non-crystalline Ge₁₀Sb₆Se₅₃S₃₁ (at.%); an ML model of a learned potential; mass density (ρ): 3.60 g/cm^3
PrH₂(110)/PbF₂(110); ML-r2SCAN+rVV10 (remark: this method failed a lab check); interfacial work of separation: 1.73 J/m^2
MgY₂O₄ in P6₃/mmc, hexagonal; ML-r2SCAN, quasi-harmonic to first order; direction-averaged linear expansion coefficient αL(300 K) computed with the r2SCAN functional: 7.2 ×10⁻⁶ K⁻¹
Mn6Fe12Sn3GeMo2 in P63/mmc; ML-r2SCAN; estimated band gap: 0.00 eV
ZrNiIr in Pnma, orthorhombic; ML-r2SCAN; bulk modulus B: 207 GPa
Mg₀.₆₈₇₅Hg₀.₃₁₂₅S–AlAs heterointerface on GaAs(001); ML-HSE06 with spin–orbit coupling (remark: this method failed a lab check); valence band offset Ev(Hg₀.₃₁₂₅Mg₀.₆₈₇₅S) − Ev(AlAs): -1.22 eV
ZnSnSb₂ in I4̄2d, tetragonal, antimony-site nitrogen, in the growth environment that most promotes this defect; ML-r2SCAN+rVV10 with HSE06 band edges (remark: further charges may be stable); formation energy with the Fermi level at midgap: 2.33 eV
LiNbO₂(0001)/Cu₂HgSiS₄(010) interface; ML-r2SCAN+rVV10 with HSE06 band edges; valence band offset Ev(LiNbO₂) − Ev(Cu₂HgSiS₄): 1.49 eV
Ti(101̄0)/TeO₂(100); ML-r2SCAN+rVV10 (remark: this method failed a lab check); interfacial work of separation: 6.49 J/m^2
NbOBr₂ in C2, monoclinic, neutral bromine vacancy defect, under bromine-rich conditions; ML-r2SCAN+rVV10; defect formation energy: 2.96 eV
Cr in Im-3m, dilute Ti solute; ML-r2SCAN; ΔH_sol (elemental solute reference): 0.39 eV
Cu₂PtO₄ in Pbam, orthorhombic; ML-r2SCAN; me*: 2.37 m_e
B₂Ge(1 1 6) surface in I4/mmm, tetragonal; ML-r2SCAN+rVV10; surface formation energy: 1.43 J/m^2
MnAs₂O₄ in C2, monoclinic; ML-r2SCAN+U; estimated band gap: 3.32 eV
non-crystalline (HfO₂)₀.₇₀₉(SiO₂)₀.₂₃₃(Ta₂O₅)₀.₀₅₈; ML-r2SCAN+rVV10 (remark: a learned potential made the glass); Young's modulus of elasticity: 119 GPa
non-crystalline (SiO₂)₀.₇₄₂(K₂O)₀.₁₇(P₂O₅)₀.₀₅₇(B₂O₃)₀.₀₃₁; ML-r2SCAN with HSE06's shift (remark: a learned potential made the glass; this method failed a lab check); estimated Tauc band gap: 6.58 eV
NbW₂RuB₃(1 3 1) surface in Cmcm, orthorhombic; ML-r2SCAN; surface formation energy: 2.99 J/m^2
amorphous Y66Ti22Zr6Si6 oxide; ML-r2SCAN (remark: a learned potential made the glass); static relative permittivity εr: 19.6
VMn₆Ge in P4/mmm, tetragonal; ML-r2SCAN; bulk modulus B: 86 GPa
NbCo4Pt2Rh in P4/mcc, (211) surface; ML-PBEsol; work function φ: 4.82 eV
bilayer La2Se5; ML-r2SCAN+rVV10 (remark: this method failed a lab check); work of adhesion: 0.368 J/m^2
non-crystalline Hf₀.₆₇Zr₀.₃₃O₁.₅₈N₀.₂₈; ML-r2SCAN+rVV10 (remark: a learned potential made the glass); energy of formation: -3.38 eV per atom
AsP₂O₇(0 1 0) surface in Fdd2, orthorhombic, from the bulk band edges; ML-r2SCAN+U; ionization energy: 9.55 eV
non-crystalline (Ta₂O₅)₀.₄₄₉(ZnO)₀.₂₁₇(HfO₂)₀.₁₈₈(BaO)₀.₁₄₅; ML-r2SCAN+rVV10 (remark: a learned potential made the glass); mass density (ρ): 7.58 g/cm^3